{"compound": "amorphous ZrPTiOx (Zr:P:Ti = 60:26:14)", "method": "ML-r²SCAN+rVV10", "remark": "a learned potential made the glass", "density [g/cm³]": 4.37}